Estimates from a network trained on simulations for possibly hypothetical materials (not first-principles results)

ML-r²SCAN run on YIrAl4 in Pmma finished: Fermi-level density of states = 0.225 per eV per atom